Surrogate-model predictions:

Calculations on non-crystalline Te-Si-Se (18 at.% Si and 11 at.% Se, balance Te) with ML-r²SCAN+D3 (remark: a learned potential made the glass) yield a ΔEf of 0.0 eV atom⁻¹.
With ML-r²SCAN with HSE06 band edges, we obtain for the Cr3Ga/AlSb(001) contact (remark: this method failed a lab check) a φBn of 1.0 eV.
Calculations on Na4BeCl6 (space group Cc) with ML-DFT-r2SCAN yield a me* of 0.4 m0.
Calculations on a Co4CuGa3(211) slab (space group Im-3m) with ML-DFT-r2SCAN yield a ΔE_CO* (r2SCAN) of -2.3 eV.
With ML-r²SCAN+rVV10, we obtain for RaIn4Se7 (space group P3_1) (remark: without LO-TO splitting) an ω_max(Γ) of 241 cm^-1.
Calculations on two-layer ZrSnTe with ML-r²SCAN+rVV10 (remark: this method failed a lab check) yield a work of separation W_sep of 0.46 J m⁻².
With ML-DFT-r2SCAN, we obtain for non-crystalline aluminum magnesium silicon titanium oxide (Al0.64Mg0.2Si0.11Ti0.05O1.48) (remark: a learned potential made the glass) a ΔEf of -3.1 eV atom⁻¹.
With ML-r²SCAN+rVV10, we obtain for HfF4 (space group Cmce) a formation energy of -3.9 eV atom⁻¹.
Calculations on monolayer phosphorene in contact with Pd(100) with ML-r²SCAN+rVV10 yield a rigid work of separation of 3.1 J m⁻².
Calculations on Cmcm Sr3Sn2O7(100) on Fm-3m SnTe(111) with ML-r²SCAN+rVV10 (remark: this method failed a lab check) yield a W_sep of 0.6 J m⁻².
Calculations on the interface of CaSnO3 with SrZr0.25Ti0.75O3 (substrate: CaSnO3(001)) with an ML model of a dielectric-dependent hybrid with spin–orbit coupling (remark: this method failed a lab check) yield a conduction band discontinuity ΔEc (positive if higher in SrZr0.25Ti0.75O3) of -0.4 eV.
Calculations on the (100) surface of LaTePd6 (space group Fm-3m) with ML-DFT-r2SCAN yield an E_vac − EF of 4.4 eV.
Calculations on NaVO3 (space group Pnma) with ML-r²SCAN+rVV10 yield a formation energy of -2.5 eV atom⁻¹.
With ML-DFT-r2SCAN, we obtain for a ScPdCuAl(211) slab (space group F-43m) an E_vac − EF of 3.7 eV.
With ML-DFT-r2SCAN, we obtain for V15Ga2Si6Ni (space group P-4m2) a predicted band-gap energy of 0.0 eV.
With an ML model of the study of adsorption in HSE06 (starting from r²SCAN's structures), we obtain for the (011) surface of Ti7Sn17Rh2 (space group Immm) an adsorption energy E_ads of CO calculated with the HSE06 hybrid functional of -1.5 eV.
With ML-DFT-r2SCAN, we obtain for the ZrCo2/AlGaN2(000-1) contact an interface energy of 0.3 J m⁻².
With ML-DFT-r2SCAN, we obtain for the (201) surface of IO2F (space group Pca21) (from the bulk band edges) an ionisation energy of 7.9 eV.
With ML-DFT-r2SCAN, we obtain for amorphous B69Bi31 oxide (remark: a learned potential made the glass) a static k value of 11.
Calculations on Mn4PtC3 (space group P6_3/mmc) with ML-DFT-PBEsol yield a predicted band-gap energy of 0.0 eV.
Calculations on Sr2Zn14In6Au3 (space group P-42m) with ML-DFT-r2SCAN yield a shear modulus of elasticity of 26 GPa.
With ML-DFT-r2SCAN, we obtain for LaGaSe3 (space group P2_1/m) a bulk modulus K of 47 GPa.
Calculations on amorphous Hf50Y26Zr15Fe9 oxynitride with 7% N with ML-r²SCAN+rVV10 (remark: a learned potential made the glass) yield a modulus of elasticity of 134 GPa.
Calculations on RbSrTa2O6 (space group P4/mmm) with ML-r²SCAN+rVV10 yield a bulk modulus K of 207 GPa.